Estimated by a model fitted to DFT

Li on Hf's site next to N on O's site in HfO2 (Pca21) was studied in ML-estimated HSE06, where its E_bind (positive means attraction) for (Li_Hf–N_O) (q = -1) formed from Li_Hf (q = -3) + N_O (q = +2) equals 2.26 eV.